Machine-learning estimates, not calculations

ML-predicted HSE06 gives a Fe_Si-F_i pair in alpha-quartz SiO2 (remark: shallow levels aren't counted) a (0/-1) charge transition level above the VBM of 2.43 eV.

surrogate r2SCAN gives Ni diffusing interstitially in 4H-SiC (2+ charge state) a migration barrier of 2.38 eV.

ML-HSE06 predicts that a Mo_Ga-Te_N pair in GaN (remark: shallow levels aren't counted) has a (+3/+2) charge transition level above the VBM of 0.86 eV.

ML-estimated HSE06 predicts that diffusion of Si-site Bi via Si vacancies in Si (neutral charge state) has a migration barrier of 1.99 eV.